Properties predicted by machine learning for possibly hypothetical materials (not first-principles results).

Formula	Symmetry	Method	B$_0$ [GPa]
AgNb$_3$F$_{18}$	No. 148	ML-r2SCAN+rVV10	18.1
NaSn$_2$PbF$_{11}$	No. 165	ML-r2SCAN	40.0